Estimated by a model fitted to DFT

| Formula | Symmetry | Case | Method | Remark | Result |
|---|---|---|---|---|---|
| anatase TiO2 | I41/amd | interstitial W diffusion, 3+ charge state | ML-estimated r²SCAN | - | migration barrier 1.87 eV |
| MgO | - | interstitial Mn atom paired with a substitutional Hf impurity at the Mg site | surrogate HSE06 | shallow levels aren't counted | transition level above valence band (+4/+3) 2.24 eV |